Predictions of a model fitted to DFT for real and hypothetical materials (not first-principles results)

ML-r2SCAN meta-GGA predicts that the calcium titanium cerium oxide Ca2TiCeO6 in No. 146 has a largest clamped film e31f of 1.44 C/m².
ML-r²SCAN+rVV10 and HSE06 gives GeMoSe3F in No. 156 a largest clamped film e31f of 0.206 C/m².
ML-r2SCAN meta-GGA gives the magnesium phosphide MgP2 in No. 96 a largest clamped film e31f of 0.0177 C/m².
ML-r²SCAN+rVV10 and r²SCAN predicts that the silver magnesium gallium telluride AgMgGaTe3 in No. 8 has a largest clamped film e31f of 0.129 C/m².
ML-r2SCAN meta-GGA gives Au2HgCu2ZnTi2S8 in No. 4 a largest clamped film e31f of 0.273 C/m².
ML-r²SCAN and HSE06 predicts that the tin aluminum vanadium sulfide Sn3AlVS7 in No. 173 has a largest clamped film e31f of 0.72 C/m².
ML-r²SCAN+U and HSE06 predicts that W2O2F3 in Cc has a largest clamped film e31f of 0.43 C/m².
ML-PBEsol+U gives the cobalt aluminum fluoride Co3AlF8 in No. 1 a largest clamped film e31f of 0.269 C/m².
ML-r2SCAN meta-GGA predicts that the lead copper zirconium sulfide PbCu2ZrS4 in No. 23 has a largest clamped film e31f of 0.95 C/m².
ML-r2SCAN meta-GGA gives AlBe2PN4 in No. 31 a largest clamped film e31f of 0.49 C/m².
ML-r2SCAN meta-GGA predicts that In3Na4Si3O12I in No. 218 has a largest clamped film e31f of 0.355 C/m².
ML-r2SCAN meta-GGA predicts that Rb4BeIn4Sb8 in I4122 has a largest clamped film e31f of 0.130 C/m².